| Crystal | Space group | Theory | Result |
|---|---|---|---|
| Cu₄La₄Ca₃BaSi₁₂ | P3̄, trigonal | ML-r²SCAN | bare plasma frequency ωpl 2.2 eV |
| NiTaAs₂ | Pnma, orthorhombic | ML-r²SCAN | bare plasma frequency ωpl 2.8 eV |
| AlNiCoHf | F4̄3m, cubic | ML-r²SCAN | bare plasma frequency ωpl 2.9 eV |
| Rh₂Pt₄CuCo₆Fe | C2/m, monoclinic | ML-r²SCAN | bare plasma frequency ωpl 4.9 eV |
| Co₃PdNb₂ | Ima2, orthorhombic | ML-r²SCAN | bare plasma frequency ωpl 2.1 eV |
| Au₂Ag₃La₂ | C2/m, monoclinic | ML-r²SCAN | bare plasma frequency ωpl 3.6 eV |
| Zn₈Ru₄La | I4/mmm, tetragonal | ML-r²SCAN | bare plasma frequency ωpl 3.9 eV |
| Sc2RuBi | P4/mmm | ML-r²SCAN | bare plasma frequency ωpl 4.9 eV |
| Sr3B5 | P-1 | ML-r²SCAN+rVV10 | bare plasma frequency ωpl 2.0 eV |
| Ho2GeTe | C2/c | ML-r²SCAN | intraband plasma energy at the r2SCAN level 1.8 eV |
| ScZrI6 | Fm-3m | ML-r²SCAN | bare plasma frequency ωpl 1.5 eV |
| Cu₂Au₂Ge₃ | Cmmm, orthorhombic | ML-r²SCAN | bare plasma frequency ωpl 6.4 eV |
| PdIr₂MoMgO₇ | Cmmm, orthorhombic | ML-r²SCAN | bare plasma frequency ωpl 2.1 eV |
| AlPtLa₂ | P2₁/m, monoclinic | ML-r²SCAN | bare plasma frequency ωpl 2.9 eV |
| Pd₆Fe₂Co | Pmma, orthorhombic | ML-r²SCAN | bare plasma frequency ωpl 4.9 eV |
| LaRu2Ga2B | P63 | ML-r²SCAN | bare plasma frequency ωpl 2.6 eV |
| Ti8CoPd3 | P4/mmm | ML-r²SCAN | bare plasma frequency ωpl 3.7 eV |
| Cu₇Ni₂Ba | I4/mmm, tetragonal | ML-r²SCAN | intraband plasma energy at the r2SCAN level 4.2 eV |
| Ti3NbFe4 | P4/mmm | ML-r²SCAN | bare plasma frequency ωpl 4.3 eV |
| CuPa₂Ge₃ | Pmm2, orthorhombic | ML-r²SCAN | bare plasma frequency ωpl 2.4 eV |
| InAuPd₃Sr | P6̄m2, hexagonal | ML-r²SCAN | bare plasma frequency ωpl 4.7 eV |
| Ta₇Sc₂Ca₇Ge₁₅N | R3̄m, rhombohedral | ML-r²SCAN, from the Fermi surface | mean plasma energy ħω_p 2.2 eV |
| Ti4FePd5 | P4/mmm | ML-r²SCAN | bare plasma frequency ωpl 4.4 eV |
| InPdMn₃ | C2/m, monoclinic | ML-r²SCAN | bare plasma frequency ωpl 2.8 eV |
| Pt₂Ca₅ | C2/c, monoclinic | ML-r²SCAN | bare plasma frequency ωpl 2.5 eV |
| Ni₄HfAs₄ | C2/m, monoclinic | ML-r²SCAN+rVV10 | bare plasma frequency ωpl 3.6 eV |
| InCo₅Ti₄ | P4/mmm, tetragonal | ML-r²SCAN | bare plasma frequency ωpl 3.0 eV |
| NbGa3BIr4Pd | Pmm2 | ML-r²SCAN | bare plasma frequency ωpl 3.8 eV |
| Pd₂Co₂Zr₂HfAs₄ | C2/m, monoclinic | ML-r²SCAN | bare plasma frequency ωpl 1.8 eV |
| NaLiBr13 | P-62m | ML-r²SCAN+rVV10 | bare plasma frequency ωpl 2.4 eV |
| Al₇Ga₆Ca₄ | Im3̄m, cubic | ML-r²SCAN | bare plasma frequency ωpl 4.3 eV |
| GaAuZr₂ | I23, cubic | ML-r²SCAN | bare plasma frequency ωpl 2.9 eV |